# Machine-learning estimates for real and hypothetical materials (not first-principles results)

crystalline MoZrC2 on amorphous HfO2 with 2 O/nm² between them by ML-DFT-r2SCAN (remark: a learned potential made the glass; this method failed a lab check) -> effective work function 3.9 eV
ZrO₂ with a largely disordered Cr₃Ca metal gate by ML-DFT-r2SCAN (remark: a learned potential made the glass; this method failed a lab check) -> effective work function 3.5 eV